{"formula": "FeGa2Mn", "sg": "I4/mmm", "xc": "ML-DFT (r2SCAN)", "reflectance (λ = 450 nm) [%]": 52.0}
{"formula": "AlIr2Ni2Sc", "sg": "Pnma", "xc": "ML-DFT (r2SCAN)", "reflectance (λ = 450 nm) [%]": 55.0}
{"formula": "Au4MgY2Zn3", "sg": "P-4m2", "xc": "ML-DFT (r2SCAN)", "reflectance (λ = 450 nm) [%]": 45.7}
{"formula": "Ag2Ge2In", "sg": "C2/m", "xc": "ML-DFT (r2SCAN)", "reflectance (λ = 450 nm) [%]": 67.4}